(112)-oriented tetragonal Ag2Au5Mg surface (space group I4/mmm, tetragonal) / ML-DFT-r2SCAN / work function: 4.6 eV
CsInFeBrCl5 (space group C2/m) / ML-r2SCAN+rVV10 (remark: without LO-TO splitting) / top zone-centre optical mode: 296 cm-1
Rb2ZnGe (space group Cmcm) / ML-DFT-r2SCAN / me*: 0.6 m₀
(001)-oriented orthorhombic AuGePb surface (space group Pnma, orthorhombic) / an ML model of the study of adsorption in HSE06+D4 (starting from r2SCAN's structures) / adsorption energy ΔE_N calculated with HSE06+D4: 1.4 eV
orthorhombic ClF4K (space group Immm, orthorhombic) / ML-DFT-r2SCAN / me*: 2.5 m₀
melt-quenched amorphous S0.62As0.25In0.13 / ML-r2SCAN with HSE06's shift (remark: a learned potential made the glass; this method failed a lab check) / estimated optical gap E_opt from Tauc extrapolation: 2.1 eV
melt-quenched amorphous Ta0.57Pb0.43Ox / ML-r2SCAN+rVV10 (remark: a learned potential made the glass) / formation energy: -2.5 eV/atom
orthorhombic NaMgF3(001) with a hexagonal Ti2AlN(0001) overlayer / ML-r2SCAN+rVV10 with HSE06 band edges (remark: this method failed a lab check) / Schottky barrier Φn: 2.1 eV
a-Al2O3/crystalline ScTaC2 interface, interfacial oxygen 4.5 nm⁻² / ML-DFT-r2SCAN (remark: a learned potential made the glass; this method failed a lab check) / gate electrode EWF: 3.8 eV
AlP/AlGaAs (Al fraction 0.8125) interface, strained to GaAs (110) / ML-HSE06 with spin–orbit coupling (remark: this method failed a lab check) / valence-band offset (first layer minus the second layer): -0.5 eV
LiBiTe2 (space group R-3m) / ML-DFT-r2SCAN / effective mass of holes: 0.6 m₀
LiNb16Co2Pd2Rh47 (space group I-42m) / ML-DFT-r2SCAN / formation energy: -0.5 eV/atom
orthorhombic GaNiS3Sb (space group P2_12_12_1, orthorhombic), phosphorus dopant on an antimony site / ML-r2SCAN with HSE06 band edges (remark: further charges may be stable) / acceptor level (0/−1) above Ev: 1.4 eV
melt-quenched amorphous Se0.46S0.38Ge0.16 / ML-r2SCAN+D3 (remark: a learned potential made the glass) / estimated bandgap without tail states: 2.0 eV
(001)-oriented orthorhombic Al2Ba4F4MnS6 surface (space group Cmce, orthorhombic), from the bulk band edges / ML-DFT-HSE06 / ionization potential: 5.9 eV
TiCu2Al/Ga2AsP(110) contact / ML-DFT-r2SCAN / γ_int: 0.9 J/m²
double perovskite LuNbO6Sr2, lutetium-on-niobium antisite, growth conditions giving the lowest defect formation energy / ML-r2SCAN with HSE06 band edges (remark: further charges may be stable) / E_form (EF at midgap): 0.0 eV
a-Zr0.9Ge0.1O1.71N0.19/ML WS2 gate stack / ML-r2SCAN with hybrid band edges (remark: a learned potential made the glass; this method failed a lab check) / ΔEc (insulator relative to the semiconductor): 1.3 eV
tetragonal BaLi2S4Sn (space group I-42m, tetragonal) / ML-DFT-r2SCAN / K0: 38 GPa
InAlAs (In fraction 0.125)/Al0.625Ga0.375As0.8125Sb0.1875 interface, strained to InP (001) / ML-HSE06 with spin–orbit coupling (remark: this method failed a lab check) / conduction-band offset (second layer minus the first layer): 0.1 eV
amorphous Si81Nb12Al7 oxynitride with 79% N / ML-DFT-r2SCAN (remark: a learned potential made the glass) / static relative permittivity: 10
AlP2 (space group P6/mmm), P migration by the vacancy mechanism, path: the easiest / ML-r2SCAN on a learned potential's paths / barrier height for migration: 0.8 eV
orthorhombic OsRu16V15 (space group Fmm2, orthorhombic) / ML-DFT-r2SCAN / formation energy: -0.3 eV/atom
orthorhombic PtO2(010)/cubic Ge(100) / ML-r2SCAN+rVV10 with HSE06 band edges / valence-band offset (film minus the substrate): -1.1 eV